Values estimated by a neural network for possibly hypothetical materials

| compound | symmetry | system | functional | remark | result |
|---|---|---|---|---|---|
| As1 H1 S2 | Pm, #6 | - | ML-r2SCAN+rVV10 | - | effective mass of electrons 0.64 m_e |
| a-Hf₀.₄₂Zr₀.₃₈Al₀.₂Ox | - | - | ML-r2SCAN+rVV10 | a learned potential made the glass | Young's modulus 146 GPa |
| Al1 B1 Sb2 | Pna2₁, #33 | - | ML-r2SCAN+rVV10 | - | static dielectric constant ε_0 13.0 |
| potassium scandium hafnium carbide KScHf₃C₅ | R3m, #160 | - | ML-r²SCAN | - | rigidity modulus 76 GPa |
| RbAg2PS4 | Fddd | - | ML-r²SCAN | - | average linear thermal expansivity at T = 300 K 23.2 ×10⁻⁶ K⁻¹ |
| Cr1 Ge2 O9 Rh2 Sr1 | P2₁, #4 | - | ML-HSE | - | formation energy from the elements -1.75 eV per atom |
| calcium gallium fluoride CaGaF₅ | C2/c, #15 | vacancy on the F sublattice | ML-HSE | further charges may be stable | (0/−) CTL above the VBM 6.57 eV |
| InAlAs (In content 50%)–InAlAs (In content 31.25%) heterointerface, (110) orientation, at the in-plane lattice constant of InP | - | - | ML-HSE06 + SOC | this method failed a lab check | conduction band offset E_c(In₀.₃₁₂₅Al₀.₆₈₇₅As) − E_c(In₀.₅Al₀.₅As) 0.19 eV |
| Ti | P6/mmm | dilute Sr solute | ML-r²SCAN | - | ΔH_sol (elemental solute reference) 3.41 eV |
| intermetallic CaMgIn₄ (011) | Immm, #71 | - | ML-r²SCAN | - | E_vac − E_F 3.75 eV |
| SrGeO₃–SrZrO₃ heterointerface, (001) orientation, at the in-plane lattice constant of BiAl₀.₂₅Sc₀.₇₅O₃ | - | - | an ML model of a dielectric-dependent hybrid + SOC | this method failed a lab check | valence band offset E_v(SrGeO₃) − E_v(SrZrO₃) 0.56 eV |
| a-Y₀.₄₇B₀.₂₇Si₀.₂₆Ox | - | - | ML-r2SCAN+rVV10 | a learned potential made the glass | Young's modulus 89 GPa |
| YP2 | Cc | - | ML-r²SCAN | without LO-TO splitting | ω_max(Γ) 435 1/cm |
| Ca4ZrTi3Ge4O20 | P-1 | (110) surface | ML-r²SCAN | - | valence band maximum below the vacuum level 6.87 eV |
| Zr5Si3 on c-BN(001) | - | - | ML-r2SCAN with HSE06 band edges | this method failed a lab check | barrier height Φ_Bn 3.13 eV |
| Cmcm CaPtO3(001) on P-43m Cu3NbS4(110) | - | - | ML-r2SCAN+rVV10 with HSE06 band edges | - | valence band offset E_v(CaPtO₃) − E_v(Cu₃NbS₄) -0.48 eV |
| C₄H₁₆I₄N₂O₂Pb (010) | P2₁/c, #14 | from the bulk band edges | ML-HSE | - | valence band maximum below the vacuum level 5.87 eV |
| crystalline Hf3Ru on amorphous ZrO2 with 4.5 O/nm² between them | - | - | ML-r²SCAN | a learned potential made the glass; this method failed a lab check | effective work function 3.54 eV |
| a-Sn₀.₃₈Zr₀.₃₇In₀.₂₅Ox | - | - | ML-r2SCAN+rVV10 | a learned potential made the glass | gravimetric density 6.20 g cm⁻³ |
| TaC(100)/HfSe₂ monolayer | - | - | ML-r2SCAN+rVV10 | - | work of separation without relaxation 0.92 J/m^2 |
| InGaAs (In content 6.25%)–AlAsP (P content 6.25%) heterointerface, (110) orientation, at the in-plane lattice constant of GaAs | - | - | ML-HSE06 + SOC | this method failed a lab check | valence band offset E_v(In₀.₀₆₂₅Ga₀.₉₃₇₅As) − E_v(AlAs₀.₉₃₇₅P₀.₀₆₂₅) 0.65 eV |
| Ba2NdSbTe6 | P21/c | (010) surface, from the bulk band edges | ML-HSE | 4f levels left out | valence band maximum below the vacuum level 5.15 eV |
| a-ZrHfNbOx (Zr:Hf:Nb = 83:13:4) | - | - | ML-r2SCAN with HSE06's shift | a learned potential made the glass; this method failed a lab check | predicted Tauc optical gap 4.79 eV |
| amorphous B66Ba27Ir7 oxide | - | - | ML-r2SCAN with HSE06's shift | a learned potential made the glass; this method failed a lab check | predicted Tauc optical gap 4.86 eV |
| B3 C1 Mo3 (31-1) | C2/m, #12 | - | an ML model of the study of adsorption in HSE06+D4 (starting from r2SCAN's structures) | - | adsorption energy of fluorine from HSE06 with the D4 dispersion correction -1.15 eV |
| MgP2O6 | C2/c | interstitial H, in the growth that favours it most | ML-r2SCAN with HSE06 band edges | further charges may be stable | ΔH_f (E_F = E_VBM + E_g/2) 1.62 eV |
| amorphous Si29Co29Ca27Y15 oxide | - | - | ML-r2SCAN with HSE06's shift | a learned potential made the glass; this method failed a lab check | predicted Tauc optical gap 4.37 eV |
| Cl4 F1 In2 V1 | P4/mmm, #123 | - | ML-r2SCAN+U+rVV10 | - | predicted band gap E_g 0.81 eV |
| iron molybdenum sulfide FeMoS₄ | Amm2, #38 | antisite S on the Mo sublattice, in the growth environment that most promotes this defect | ML-r2SCAN+rVV10 with HSE06 band edges | further charges may be stable | ΔH_f (E_F = E_VBM + E_g/2) 2.80 eV |
| amorphous Ga16As11Te73 | - | - | ML-r2SCAN+rVV10 | a learned potential made the glass | gravimetric density 5.46 g cm⁻³ |
| Fe–Co–Pb–B amorphous alloy (64 at.% Fe, 10 at.% Co, 4 at.% Pb and 22 at.% B) | - | - | ML-r²SCAN | a learned potential made the glass | energy of formation ΔE_f 0.07 eV per atom |
| a-Hf₀.₇Be₀.₃O₁.₇/GaN insulator-semiconductor interface | - | - | ML-r2SCAN with hybrid band edges | a learned potential made the glass; this method failed a lab check | conduction band offset E_c(Hf₀.₇Be₀.₃O₁.₇) − E_c(GaN) 2.06 eV |